Machine-learning estimates, not calculations

hexagonal GaN, W_Ga–S_N center
functional: surrogate hybrid DFT (HSE06)
binding energy (positive if they attract) (S_N(+1) + W_Ga(0) + e⁻ → S_N–W_Ga(0)): 0.49 eV

rhombohedral LaAlO3 (space group R-3c, no. 167), Cr_i–Zn_Al center
functional: ML-estimated hybrid DFT (HSE06)
binding energy (positive if they attract) (Zn_Al(-1) + Cr_i(+3) → Zn_Al–Cr_i(+2)): 0.97 eV

cubic BAs, Si_As–P_B center
functional: ML-hybrid DFT (HSE06)
binding energy (positive if they attract) (P_B(+2) + Si_As(-1) → P_B–Si_As(+1)): 1.43 eV

hexagonal La2O3 (space group P-3m1, no. 164), Y_La–Be_La center
functional: ML-predicted hybrid DFT (HSE06)
binding energy (positive if they attract) (Be_La(+1) + Y_La(0) → Be_La–Y_La(+1)): 0.27 eV

α-Al2O3, Li_i–v_Al center
functional: surrogate hybrid DFT (HSE06)
binding energy (positive if they attract) (Fermi level at the valence band's top): 0.47 eV

zinc-blende InP (space group F-43m), Se on P's site next to interstitial Cl
functional: estimated hybrid DFT (HSE06)
binding energy (positive if they attract) (Fermi level at mid-gap): 0.14 eV

CuAu-I ordered In0.5Ga0.5As (space group P-4m2, no. 115), Sc_In–Ba_In center, atomically ordered alloy
functional: ML-hybrid DFT (HSE06)
binding energy (positive if they attract) (Fermi level at the valence band's top): 0.1 eV

monoclinic ZrO2 (space group P21/c), Ca on Zr's site next to interstitial Ni
functional: estimated hybrid DFT (HSE06)
binding energy (positive if they attract) (Fermi level at the conduction band's bottom): 0.18 eV

C (space group Fd-3m, no. 227), Te_C–Al_C center
functional: surrogate hybrid DFT (HSE06)
binding energy (positive if they attract) (Al_C(-1) + Te_C(+1) → Al_C–Te_C(0)): 1.16 eV

β-Si3N4 (space group P63/m), Ga on Si's site next to Ge on Si's site
functional: ML-predicted hybrid DFT (HSE06)
binding energy (positive if they attract) (Ga_Si(-1) + Ge_Si(-2) → Ga_Si–Ge_Si(-3)): -0.85 eV

baddeleyite-type HfO2, Co_i–Ti_Hf center
functional: ML-estimated hybrid DFT (HSE06)
binding energy (positive if they attract) (Ti_Hf(0) + Co_i(+2) → Ti_Hf–Co_i(+2)): 0.31 eV

rutile GeO2 (space group P4_2/mnm, no. 136), vanadium interstitial adjacent to a Li interstitial
functional: ML-estimated hybrid DFT (HSE06)
binding energy (positive if they attract) (Fermi level at the conduction band's bottom): 0.67 eV

wurtzite AlN, Sr_Al–In_Al center
functional: ML-hybrid DFT (HSE06)
binding energy (positive if they attract) (In_Al(0) + Sr_Al(+1) → In_Al–Sr_Al(+1)): -0.01 eV

4H-SiC (space group P63mc), Bi on C's site next to interstitial Cu
functional: ML-predicted hybrid DFT (HSE06)
binding energy (positive if they attract) (Bi_C(-1) + Cu_i(+1) → Bi_C–Cu_i(0)): 1.05 eV

ordered Hf0.5Zr0.5O2 (space group Pc, no. 7), Ta_Zr–Si_Hf center, atomically ordered alloy
functional: ML-predicted hybrid DFT (HSE06)
binding energy (positive if they attract) (Si_Hf(-2) + Ta_Zr(0) → Si_Hf–Ta_Zr(-2)): 0.24 eV

antiferrodistortive SrTiO3, Fe_Ti–C_Ti center
functional: ML-predicted hybrid DFT (HSE06)
binding energy (positive if they attract) (C_Ti(0) + Fe_Ti(0) → C_Ti–Fe_Ti(0)): 0.1 eV

wurtzite ZnO (space group P6_3mc, no. 186), Ca_Zn–Ca_Zn center
functional: ML-hybrid DFT (HSE06)
binding energy (positive if they attract) (Ca_Zn(0) + Ca_Zn(0) → Ca_Zn–Ca_Zn(0)): -0.08 eV

alpha-quartz SiO2 (space group P3_221, no. 154), Fe_Si–B_Si center
functional: estimated hybrid DFT (HSE06)
binding energy (positive if they attract) (B_Si(-1) + Fe_Si(-1) → B_Si–Fe_Si(-2)): -0.82 eV

zinc-blende AlAs (space group F-43m, no. 216), v_As–Mn_Al center
functional: ML-estimated hybrid DFT (HSE06)
binding energy (positive if they attract) (between neutral defects): 1.69 eV

2H-MoS2, P_S–La_Mo center
functional: surrogate hybrid DFT (HSE06)
binding energy (positive if they attract) (between neutral defects): 1.1 eV

zinc-blende ZnS (space group F-43m, no. 216), Cu_i–v_S center
functional: estimated hybrid DFT (HSE06)
binding energy (positive if they attract) (v_S(0) + Cu_i(+1) → v_S–Cu_i(+1)): 1.25 eV

c-BN, Y_B–O_N center
functional: ML-estimated hybrid DFT (HSE06)
binding energy (positive if they attract) (O_N(0) + Y_B(0) → O_N–Y_B(0)): 1.97 eV

wurtzite BeO (space group P63mc), C on Be's site next to interstitial Be
functional: estimated hybrid DFT (HSE06)
binding energy (positive if they attract) (Fermi level at mid-gap): 1.67 eV

zinc-blende GaAs (space group F-43m), Mo on Ga's site next to a vacancy of Ga
functional: surrogate hybrid DFT (HSE06)
binding energy (positive if they attract) (between neutral defects): 1.52 eV

2H-WSe2 (space group P63/mmc), Ba on W's site next to O on Se's site
functional: ML-hybrid DFT (HSE06)
binding energy (positive if they attract) (Ba_W(-2) + O_Se(0) → Ba_W–O_Se(-2)): 1.1 eV

bixbyite In2O3 (space group Ia-3, no. 206), O_In–La_In center
functional: ML-predicted hybrid DFT (HSE06)
binding energy (positive if they attract) (La_In(0) + O_In(+1) → La_In–O_In(+1)): 0.84 eV

CaF2 (space group Fm-3m), Mg on Ca's site next to S on F's site
functional: estimated hybrid DFT (HSE06)
binding energy (positive if they attract) (Mg_Ca(0) + S_F(+3) → Mg_Ca–S_F(+3)): 1.05 eV

InGaZnO4 (space group P2/m, no. 10), Sc_Zn–O_In center, atomically ordered alloy
functional: surrogate hybrid DFT (HSE06)
binding energy (positive if they attract) (O_In(+1) + Sc_Zn(+1) → O_In–Sc_Zn(+2)): 0.08 eV

beta-Ga2O3 (space group C2/m), Fe on Ga's site next to Mo on Ga's site
functional: surrogate hybrid DFT (HSE06)
binding energy (positive if they attract) (Fe_Ga(0) + Mo_Ga(+3) → Fe_Ga–Mo_Ga(+3)): -0.03 eV

diamond-cubic Ge (space group Fd-3m), Nb on Ge's site next to S on Ge's site
functional: ML-hybrid DFT (HSE06)
binding energy (positive if they attract) (Nb_Ge(+1) + S_Ge(0) → Nb_Ge–S_Ge(+1)): 1.24 eV

Si-I, v_Si–Ag_Si center
functional: ML-hybrid DFT (HSE06)
binding energy (positive if they attract) (between neutral defects): 3.02 eV